{"compound": "In0.375Al0.5Ga0.125As0.1875P0.8125/Al0.5Ga0.5As0.6875P0.3125 on GaAs(001)", "method": "ML-HSE06 + spin-orbit coupling", "remark": "this method failed a lab check", "conduction band offset ΔE_c (positive if lower in the first layer) [eV]": 0.05}